ML estimates for materials that may not exist.

With ML-DFT-PBEsol, we obtain for YSc3V4C8 (space group P3m1, No. 156) a magnitude of the spin polarization at the Fermi level of 7 %. With ML-DFT (r2SCAN), we obtain for VAu3 (space group P63/mmc) a magnitude of the spin polarization at the Fermi level of 0 %.